Neural-network predictions for materials that may not exist (not calculations).

formula & functional & remark & work per unit area to separate the interface into two free surfaces [J/m²] \\
\hline
Ta2C (10-10) (P-3m1)/KNbO3 (010) (Amm2) interface & ML-r2SCAN+rVV10 & this method failed a lab check & 2.43 \\